Estimates from a network trained on simulations for possibly hypothetical materials (not first-principles results).

We ran ML-r2SCAN+rVV10 with HSE06 band edges on the monoclinic Bi₂In₄S₉(001)/cubic Rb₂Se(110) interface and found that its ΔEv (film relative to the substrate) is -0.5 eV.
When monolayer GaTe on HfTe2 is calculated with ML-r2SCAN+rVV10 with HSE06 band edges (remark: this method failed a lab check), the n-SBH is 1.3 eV.
When In₄Pd₃Rh₂ (Cmcm) is calculated with ML-r2SCAN+rVV10, the enthalpy of formation is -0.5 eV per atom.
When AlAs/In0.5Al0.5As on AlAs0.875Sb0.125(001) is calculated with ML-HSE06+SOC (remark: this method failed a lab check), the ΔEv (first layer relative to the second layer) is -0.4 eV.